Machine-learning estimates, not calculations

{"formula": "K(110)/Mo2C(110) interface", "xc": "ML-estimated r2SCAN+rVV10", "remark": "this method has passed no lab check, and failed one on pairs that react", "work of separation [J/m^2]": 1.1}
{"formula": "Ti5Se4(110) on Cr2AlC(10-10)", "xc": "ML-estimated r2SCAN+rVV10", "work of separation [J/m^2]": 1}
{"formula": "LaMg3(111) on Sc2Si2O7(110)", "xc": "ML-estimated r2SCAN+rVV10", "remark": "this method failed a lab check: work of separation", "work of separation [J/m^2]": 1.1}
{"formula": "Co2AlSi2(0001) on AlP(111)A", "xc": "ML-estimated r2SCAN+rVV10", "remark": "this method failed a lab check: work of separation", "work of separation [J/m^2]": 1.9}